Compound, Space group, Case, Theory, Remark, Result
Sr2ScAlS5, Cmc21, -, ML-r2SCAN and r2SCAN+rVV10, -, electronic contribution to the dielectric constant 5.11
Ta(110)–CuAlO2(01−12) (delafossite type) interface, -, -, ML-r2SCAN+rVV10 with HSE06 band edges, -, electron barrier height 1.77 eV
Mg3MnO5V, "Cm, no. 8", -, "ML-r2SCAN+U, with HSE06's ε∞", -, static k value 12.2
Si3Y5, "Pbam, no. 55", -, ML-r²SCAN, without LO-TO splitting, highest phonon wavenumber at q = 0 (without LO–TO splitting) 298 1/cm
Mg5Mn5S6Se4, "R3m, no. 160", -, ML-GW (G0W0@HSE06), -, predicted bandgap energy 3.48 eV
Ag2Ba2NiO2S2, "I4/mmm, no. 139", "Ag_Ni + Ni_Ag antisite pair, charge: 0", ML-r²SCAN, -, formation energy of a close antisite pair 0.95 eV
Ir, Fm-3m, dilute Mo solute, ML-r²SCAN, -, solution energy relative to the elemental solute -1.18 eV
6H-SiC(0001) with a Mo3Si overlayer, -, -, ML-r²SCAN, -, interface energy per unit area 2.26 J m⁻²
amorphous Si10As7Te50Se33, -, -, ML-r2SCAN+D3, a learned potential made the glass, ΔEf -0.03 eV per atom
TiSiSn2Te6, P-31m, -, ML-r2SCAN+rVV10, -, predicted bandgap energy 0.00 eV
Ce3Fe3O, "Fd-3m, no. 227", "neutral Va_O, O-rich", ML-r²SCAN, -, defect formation energy 6.16 eV
CaGaLiO13Si5, "P-4, no. 81", -, ML-r²SCAN, -, mean linear CTE at 300 K 5.5 ppm/°C
amorphous ZrO2-WO3 (molar ratio 80:20), -, -, ML-r2SCAN+rVV10, a learned potential made the glass, elastic modulus 109 GPa
Hf, P6/mmm, dilute Ga solute, ML-r²SCAN, -, solution energy relative to the elemental solute -0.55 eV
Ca7Y2Ti2Si3O20, P21, -, ML-r²SCAN, -, modulus of rigidity 65 GPa
CuGa2Ir, "Fm-3m, no. 225", -, ML-r²SCAN, -, predicted bandgap energy 0.00 eV
KO2, Cmcm, -, ML-r²SCAN, -, modulus of rigidity 12.5 GPa
film of P-31c Ti3O(0001) on Fd-3m Gd2Sn2O7(110), -, -, ML-r2SCAN+rVV10 with HSE06 band edges, this method failed a lab check; 4f levels left out, electron barrier height 0.90 eV
BN3Ti4Zn, "P3m1, no. 156", (0001) facet, ML-RPBE, -, O adsorption energy (RPBE) -0.55 eV
amorphous Si61Sb30Nb9 oxide, -, -, ML-r2SCAN+rVV10, a learned potential made the glass, ρ 3.40 g cm⁻³
Co4Ga2O12Sr3, "C2/c, no. 15", -, ML-r2SCAN+U, -, mean linear CTE at 300 K 7.6 ppm/°C
Sr4Y5, "I4/mmm, no. 139", -, ML-r²SCAN, -, compression modulus 22.4 GPa
LiNiPaO4, P2/c, (10-2) surface, ML-r2SCAN+U, -, E_vac − E_VBM 5.62 eV
In, I4/mmm, dilute As solute, ML-r²SCAN, -, solution energy relative to the elemental solute 0.44 eV
"Si(111) with a ZrIr2 overlayer, with Pd segregated at the interface", -, -, ML-r²SCAN, -, interface energy per unit area -0.18 J m⁻²
Ag2MgS4Ti, "P-42m, no. 111", -, ML-r²SCAN, -, static k value 7.1
P-421c Pd4S(001) on P63mc InN(10-10), -, -, ML-r2SCAN+rVV10, this method failed a lab check, interfacial work of separation 2.61 J m⁻²
amorphous In2O3-WO3 (molar ratio 40.8:59.2), -, -, ML-r2SCAN+rVV10, a learned potential made the glass, elastic modulus 68 GPa
In4La5Zn4, "I4/m, no. 87", -, ML-r²SCAN, -, enthalpy of formation -0.50 eV per atom
bilayer SnSeS, -, -, ML-r2SCAN+rVV10, this method failed a lab check, work of adhesion 0.250 J m⁻²
In2Na2S3Se, "C2, no. 5", -, ML-r²SCAN, -, hole effective mass mh* 1.04 mₑ
In7Zn3, "C2/m, no. 12", -, ML-r²SCAN, -, plasma frequency ωp 8.31 eV